Properties predicted by machine learning for real and hypothetical materials (not first-principles results):

ML-r2SCAN on a learned potential's paths run on Na6Sr4CeSe2S2F10 in P-1, Na migration by the vacancy mechanism, charge: 1, path: the easiest finished: migration barrier = 0.46 eV